These calculated values have been blurred a little, so none is exact.

With approximate HSE, the binding energy (positive if they attract) (between neutral defects) for a vacant Hf site paired with H at an interstitial site in monoclinic HfO2 (P21/c, No. 14) (remark: the host may rearrange around v_Hf–H_i(0); the host may rearrange around v_Hf(0)) is about 5.43 eV.
With approximate HSE, the binding energy (positive if they attract) (between neutral defects) for B replacing Si paired with O replacing N in β-N4Si3 (remark: the host may rearrange around O_N(0)) is 5.44 eV.
The predicted binding energy (positive if they attract) (between neutral defects) for Ge replacing Zr paired with Ge replacing Zr in monoclinic O2Zr (P21/c, No. 14), using approximate HSE, is about 0.72 eV.
The binding energy (positive if they attract) (between neutral defects) obtained with approximate HSE for N replacing O paired with Na at an interstitial site in low quartz (O2Si) is 5.29 eV.
Note that the approximate HSE binding energy (positive if they attract) (between neutral defects) for Ga on Sb's site next to Ga on Sb's site in zinc-blende GaSb (F-43m) (remark: Ga_Sb(0) may not be converged) is 0.1 eV.
Entry for F replacing S paired with H at an interstitial site in 2H-MoS2 (P63/mmc, No. 194): approximate HSE binding energy (positive if they attract) (between neutral defects) = about 1.35 eV.
In the case of F on O's site next to F on O's site in HfZrO4 (Pc, an ordered alloy), the binding energy (positive if they attract) (between neutral defects) from approximate HSE is about 0.2 eV.
